Estimated by a model fitted to DFT

1. film of Ag (110) [Fm-3m] on Zr5Al3C (0001) [P63/mcm]: estimated r²SCAN+rVV10 separation work 2.6 J/m^2
2. film of BaS (100) [Fm-3m] on Sc2O3 (100) [Ia-3]: estimated r²SCAN+rVV10 separation work 1.2 J/m^2